Estimates, from a fitted model

Subject: BaMgCoSn3F13 ML-estimated refractive index
Hi, the value is 1.61.